These calculated values have been blurred a little, so none is exact.

Going by approximate HSE06 + SOC, the band offset VBM(first layer) − VBM(second layer) for an InAs/InAs0.6875P0.3125 heterostructure grown on GaSb(001) should be 0.29 eV.
With approximate HSE06 + SOC, the band offset VBM(first layer) − VBM(second layer) for a Zn0.8125Mg0.1875Se0.4375Te0.5625/Al0.6875Ga0.3125As0.375Sb0.625 heterostructure grown on InP(110) is about -0.82 eV.
Within the approximate HSE06 + SOC approximation, the band offset VBM(first layer) − VBM(second layer) for an In0.0625Al0.9375As0.4375Sb0.5625/CdSe heterostructure grown on CdSe(110) takes the value about 0.75 eV.
Result for a Ba0.5Sr0.5HfO3/LaAl0.25Lu0.75O3 heterostructure grown on Ba0.5Sr0.5HfO3(001), approximate dielectric-dependent hybrid + SOC level, band offset VBM(first layer) − VBM(second layer): about -0.86 eV.
Method: approximate HSE06 + SOC; property: band offset VBM(first layer) − VBM(second layer); structure: an Al0.875Ga0.125P/Al0.4375Ga0.5625P heterostructure grown on Al0.875Ga0.125P(001); value: -0.08 eV.
Approximate HSE06 + SOC puts the band offset VBM(first layer) − VBM(second layer) for a Cd0.6875Mg0.3125S0.4375Se0.5625/CdS heterostructure grown on InP(001) at about -0.1 eV.
Q: What is the approximate HSE06 + SOC band offset VBM(first layer) − VBM(second layer) for an In0.125Al0.875As/AlAs0.625Sb0.375 heterostructure grown on In0.875Al0.125P(001)? A: -0.38 eV.
